# A fitted model's guesses for known or invented materials (not simulated directly)

ML-r2SCAN+rVV10 with HSE06 band edges gives single-layer WSe2 supported on Ni(100) (remark: this method failed a lab check) an electron barrier of 0.84 eV.